Estimated by a model fitted to DFT

Calculations on the As_In-N_O pair in InGaZnO4 in P2/m (an ordered alloy) with estimated HSE06 yield a binding energy of the +1 complex of 1.5 eV. With estimated HSE06, we obtain for Si_int [0] in ZnS in F-43m (zinc-blende) a migration barrier of 0.79 eV. With ML-HSE06, we obtain for the Y_Zn-V_O complex in wurtzite ZnO in P63mc (remark: shallow levels aren't counted) a transition level above valence band (+3/+1) of 1.13 eV. Calculations on Y occupying one Sc site with an interstitial H atom as its nearest neighbour in cubic Sc2O3 in Ia-3 with surrogate HSE06 (remark: shallow levels aren't counted) yield a transition level above valence band (+1/-1) of 3.72 eV. With estimated HSE06, we obtain for a nearest-neighbor pair of an extra, interstitial F atom and an As atom occupying an O site in monoclinic ZrO2 (remark: shallow levels aren't counted) a transition level above valence band (+5/+4) of 0.52 eV. Calculations on an extra, interstitial Co atom beside a Fe atom occupying a Ga site in wurtzite GaN in P63mc with estimated HSE06 (remark: shallow levels aren't counted) yield an energy of the +2/+1 transition above the valence band top of 1.26 eV. Calculations on Mg at a site normally held by Si as a nearest neighbour of Sr on the Si sublattice in Si2N2O in Cmc21 with ML-estimated HSE06 yield a binding energy of the -2 complex of 0.81 eV. With ML-estimated r2SCAN, we obtain for the In_N-V_N pair in TiN (rock-salt) a diffusion barrier of 3.87 eV. With ML-predicted HSE06, we obtain for niobium replacing a titanium atom paired with silicon on the titanium site in anatase TiO2 a binding energy, neutral complex from neutral partners of 0.06 eV. Calculations on Ta substituting for Hf as a nearest neighbour of the Sc-on-Hf substitution in polar orthorhombic HfO2 with ML-estimated HSE06 yield a charge-conserving binding energy for Sc_Hf(-1) + Ta_Hf(-5) → Sc_Hf–Ta_Hf(-6) of -0.54 eV. With ML-HSE06, we obtain for a nearest-neighbor pair of Bi in place of one C atom and As in place of one C atom in diamond an association energy for As_C(+1) + Bi_C(0) → As_C–Bi_C(+1) of -1.37 eV. Calculations on a complex of substitutional Na on the Al sublattice and a P_N substitution in wurtzite AlN with estimated HSE06 yield a charge-neutral pair binding energy of 2.06 eV. With ML-estimated HSE06, we obtain for one F atom in place of a host O atom as a nearest neighbour of one Ca atom in place of a host Cu atom in Cu2O in Pn-3m a binding energy (Fermi level at the valence band's top) of -0.45 eV. Calculations on one Y atom in place of a host Zn atom as a nearest neighbour of Cl substituting for Te in sphalerite ZnTe with estimated HSE06 yield a binding energy (positive if they attract) (Cl_Te(+1) + Y_Zn(+1) → Cl_Te–Y_Zn(+2)) of 0.11 eV. Calculations on the nearest-neighbour pair of one In atom in an interstitial position and one Re atom in place of a host In atom in c-In2O3 with surrogate HSE06 (remark: shallow levels aren't counted) yield a ε(+3/+2) − E_V of 2.04 eV. Calculations on Cd on Si's site next to interstitial Si in 4H-SiC with ML-HSE06 yield a binding energy (positive if they attract) (between neutral defects) of 5.35 eV. Calculations on S on P's site next to interstitial O in zinc-blende InP in F-43m with surrogate HSE06 yield a binding energy of the complex formed via S_P(+1) + O_i(0) → S_P–O_i(+1) of 0.14 eV. With estimated HSE06, we obtain for the Co_i-Ni_i pair in bulk 2H-WSe2 a neutral binding energy of 0.12 eV. With estimated HSE06, we obtain for a complex of Zr substituting for Al and the Cu_i defect at nearest-neighbour separation in α-Al2O3 a binding energy of the 0 complex of 1.8 eV. Calculations on the nearest-neighbour configuration of one B atom in place of a host Si atom and a vacancy on the Si sublattice in beta-Si3N4 in P63/m with ML-predicted HSE06 yield an energy released by the reaction B_Si(0) + v_Si(0) → B_Si–v_Si(0) of 1.29 eV. Calculations on a nearest-neighbor pair of Si on the As site and Ca on the Ga site in zinc-blende GaAs in F-43m with surrogate HSE06 yield a binding energy (positive if they attract) (Ca_Ga(-1) + Si_As(-1) + h⁺ → Ca_Ga–Si_As(-1)) of -0.04 eV. Calculations on a complex of the K_i defect and Te occupying one Ge site at nearest-neighbour separation in germanium with estimated HSE06 (remark: shallow levels aren't counted) yield a transition level above valence band (+3/+1) of 0.47 eV. Calculations on silver on the boron site next to lithium at a boron site in cubic BAs in F-43m with estimated HSE06 yield a binding energy, neutral complex from neutral partners of 1.08 eV. With ML-estimated HSE06, we obtain for a nearest-neighbor pair of a vacant Ca site and N in place of one F atom in CaF2 in Fm-3m an energy gain upon N_F(+3) + v_Ca(0) → N_F–v_Ca(+3) of 4.06 eV. With ML-predicted HSE06, we obtain for the S vacancy beside substitutional La on the W sublattice in tungstenite (WS2) in P63/mmc a binding energy (positive if they attract) (La_W(+1) + v_S(0) → La_W–v_S(+1)) of 1.51 eV. With ML-predicted HSE06, we obtain for the Ga_Zr-Zn_Zr pair in Hf0.5Zr0.5O2 in hafnia's polar orthorhombic form, with Hf and Zr in alternate (001) planes an equilibrium binding energy at the conduction band's bottom of -0.58 eV. With ML-estimated HSE06, we obtain for the Zr-on-Sn substitution adjacent to substitutional Ga on the O site in tetragonal rutile SnO2 (remark: shallow levels aren't counted) a (+3/+1) level measured from the valence band maximum of 1.89 eV. Calculations on interstitial Co next to interstitial O in silicon with ML-predicted HSE06 (remark: shallow levels aren't counted) yield a depth of the +1/0 level below the CBM of 0.03 eV. Calculations on the Ge_Ti-K_i pair in tetragonal SrTiO3 with ML-HSE06 yield a neutral-state association energy of 0.01 eV. Calculations on the Al_Ge-La_Ge complex in SiGe, ordered as zinc blende (the real alloy is random) with ML-predicted HSE06 yield an energy lowering upon pairing, Al_Ge(-1) + La_Ge(0) → Al_Ge–La_Ge(-1) of 0.24 eV. Calculations on aluminum on the germanium site paired with silicon substituting for germanium in quartz-type GeO2 with ML-HSE06 (remark: shallow levels aren't counted) yield a transition level below conduction band (+1/0) of 4.89 eV. With ML-estimated HSE06, we obtain for the 0 state of W_int in BeO in P63mc (wurtzite) a hopping barrier for long-range diffusion of 1.9 eV.